Estimated by a model fitted to DFT

Fm$\bar{3}$m CsF (100) with a Fm$\bar{3}$m KBr (100) overlayer
functional: surrogate r²SCAN+rVV10
interfacial work of separation: 0.2 J/m^2

Fm$\bar{3}$m NaI (100) with a P6$_3$mc BeO (10$\bar{1}$0) overlayer
functional: surrogate r²SCAN+rVV10
interfacial work of separation: 0.55 J/m^2

P$\bar{4}$m2 InGaAs$_2$ (001) [zincblende (100)] with a Fm$\bar{3}$m PbS (110) overlayer
functional: surrogate r²SCAN+rVV10
interfacial work of separation: 0.75 J/m^2

Immm K$_2$PtS$_2$ (001) with an I4$_1$/a CaMoO$_4$ (001) overlayer
functional: surrogate r²SCAN+rVV10
interfacial work of separation: 0.41 J/m^2